formula	symmetry	system	functional	remark	result
BiGaIr₂Se₆ (bismuth gallium iridium selenide)	P2₁/m	V_Ga defect, at the defect's most favorable μ limit	ML-r²SCAN with HSE06 band edges	further charges may be stable	formation energy for E_F in the middle of the band gap 1.11 eV
SrLi₄AlO₆ (strontium lithium aluminum oxide)	P1	Oᵢ defect	an ML model of the study of a defect (r²SCAN, against HSE06's band edges, with one trapped carrier's self-interaction removed)	further charges may be stable	ΔH_f of the defect at E_F = E_VBM + E_g/2 in its most favorable growth limit 1.17 eV
P₄O₄	P2₁/c	Niᵢ defect	an ML model of the study of a defect (r²SCAN+rVV10, against HSE06's band edges)	further charges may be stable	ΔH_f of the defect at E_F = E_VBM + E_g/2 in its most favorable growth limit 2.41 eV
In₂TiO₅ (indium titanium oxide)	Pnma	Inᵢ defect, at the defect's most favorable μ limit	ML-r²SCAN with HSE06 band edges	further charges may be stable	formation energy for E_F in the middle of the band gap 0.02 eV
Mg2HgZn2S5	C2	P on S's site	an ML model of the study of a defect (r²SCAN+rVV10, against HSE06's band edges, with one trapped carrier's self-interaction removed)	further charges may be stable	ΔH_f of the defect at E_F = E_VBM + E_g/2 in its most favorable growth limit 1.88 eV
CdZn3S4	Pmn21	Cd vacancy, in the growth that favours it most	ML-r²SCAN+rVV10 with HSE06 band edges	further charges may be stable	formation energy for E_F in the middle of the band gap 1.45 eV
RuSe₂ (ruthenium selenide)	P2₁/m	Hᵢ defect	an ML model of the study of a defect (r²SCAN+rVV10, against HSE06's band edges)	further charges may be stable	ΔH_f of the defect at E_F = E_VBM + E_g/2 in its most favorable growth limit 1.41 eV
ZnAs2	P21/c	Ge on As's site, in the growth that favours it most	ML-r²SCAN with HSE06 band edges	further charges may be stable	formation energy for E_F in the middle of the band gap 0.63 eV
SrAl₂(As₂O₇)₂	P1̄	Oᵢ defect, at the defect's most favorable μ limit	ML-r²SCAN with HSE06 band edges	further charges may be stable	formation energy for E_F in the middle of the band gap 3.01 eV
A-type Nd₂O₃	-	Cl_O defect	an ML model of the study of a defect (r²SCAN, against HSE06's band edges, with one trapped carrier's self-interaction removed)	further charges may be stable	ΔH_f of the defect at E_F = E_VBM + E_g/2 in its most favorable growth limit 0.02 eV
Mg₃HgS₄ (magnesium mercury sulfide)	P4̄3m	Al_Mg defect, at the defect's most favorable μ limit	ML-r²SCAN with HSE06 band edges	further charges may be stable	formation energy for E_F in the middle of the band gap -0.34 eV
CsSbSe2	P21/c	Cs vacancy, in the growth that favours it most	ML-r²SCAN with HSE06 band edges	further charges may be stable	formation energy for E_F in the middle of the band gap 0.30 eV
Al₄SiO₈	C2/m	N_O defect, at the defect's most favorable μ limit	ML-r²SCAN with HSE06 band edges	further charges may be stable	formation energy for E_F in the middle of the band gap 1.61 eV
YF₃ (yttrium fluoride)	P6₃/m	La_Y defect, at the defect's most favorable μ limit	ML-r²SCAN with HSE06 band edges	further charges may be stable	formation energy for E_F in the middle of the band gap 0.34 eV
Sr₃GeO₅	P4/ncc	F_O defect, at the defect's most favorable μ limit	ML-r²SCAN with HSE06 band edges	further charges may be stable	formation energy for E_F in the middle of the band gap -0.31 eV
Ra₂CaO₃ (radium calcium oxide)	P3̄m1	V_Ra defect, at the defect's most favorable μ limit	ML-r²SCAN with HSE06 band edges	further charges may be stable	formation energy for E_F in the middle of the band gap -0.07 eV
Al2Se3	Cc	Ni on Al's site, in the growth that favours it most	ML-r²SCAN with HSE06 band edges	further charges may be stable	formation energy for E_F in the middle of the band gap 0.30 eV
Be2TeSe	Cm	interstitial Te, in the growth that favours it most	ML-r²SCAN+rVV10 with HSE06 band edges	further charges may be stable	formation energy for E_F in the middle of the band gap 4.28 eV
Cu2HgGeTeS3	Cm	Mg on Cu's site	an ML model of the study of a defect (r²SCAN, against HSE06's band edges)	further charges may be stable	ΔH_f of the defect at E_F = E_VBM + E_g/2 in its most favorable growth limit 0.56 eV
Zn3MgTe4	I-42m	F on Te's site, in the growth that favours it most	ML-r²SCAN+rVV10 with HSE06 band edges	further charges may be stable	formation energy for E_F in the middle of the band gap 2.20 eV
Be₃SiAg₆Ge₂Te₁₂	P3̄	Ti_Si defect, at the defect's most favorable μ limit	ML-r²SCAN+rVV10 with HSE06 band edges	further charges may be stable	formation energy for E_F in the middle of the band gap 0.56 eV
CdZn₄S₅ (cadmium zinc sulfide)	P6₃mc	Fe_Cd defect, at the defect's most favorable μ limit	ML-r²SCAN with HSE06 band edges	further charges may be stable	formation energy for E_F in the middle of the band gap 0.05 eV
TbBiTe₃ (terbium bismuth telluride)	R3m	Tb_Bi defect, at the defect's most favorable μ limit	ML-r²SCAN+rVV10 with HSE06 band edges	further charges may be stable	formation energy for E_F in the middle of the band gap 0.12 eV
YCuOSe	P4/nmm	F on Se's site, in the growth that favours it most	ML-r²SCAN with HSE06 band edges	further charges may be stable	formation energy for E_F in the middle of the band gap 2.29 eV
Li2GdAlSeS3	P1	Co on Gd's site	an ML model of the study of a defect (r²SCAN, against HSE06's band edges)	further charges may be stable	ΔH_f of the defect at E_F = E_VBM + E_g/2 in its most favorable growth limit 1.28 eV
TeO	Pbcm	V_Te defect, at the defect's most favorable μ limit	ML-r²SCAN+rVV10 with HSE06 band edges	further charges may be stable	formation energy for E_F in the middle of the band gap 1.87 eV
CuNiSbS3	P212121	Pb on Sb's site, in the growth that favours it most	ML-r²SCAN with HSE06 band edges	further charges may be stable	formation energy for E_F in the middle of the band gap 0.53 eV
Zn₂Ge₂As₃P	C2	Sb_Ge defect, at the defect's most favorable μ limit	ML-r²SCAN with HSE06 band edges	further charges may be stable	formation energy for E_F in the middle of the band gap 1.03 eV
Zn₅Mn₃O₈ (zinc manganese oxide)	Pm	Znᵢ defect, at the defect's most favorable μ limit	ML-r²SCAN with HSE06 band edges	further charges may be stable	formation energy for E_F in the middle of the band gap 1.25 eV
Ca₃Al₂P₄ (calcium aluminum phosphide)	C2/c	Ca-site vanadium, at the defect's most favorable μ limit	ML-r²SCAN with HSE06 band edges	further charges may be stable	formation energy for E_F in the middle of the band gap 1.18 eV
SrLaAsTe	R3m	Pr on La's site, in the growth that favours it most	ML-r²SCAN+rVV10 with HSE06 band edges	further charges may be stable	formation energy for E_F in the middle of the band gap 0.10 eV
H₉C₇N₄O₃	Cm	V_N defect, at the defect's most favorable μ limit	ML-r²SCAN with HSE06 band edges	further charges may be stable	formation energy for E_F in the middle of the band gap 1.44 eV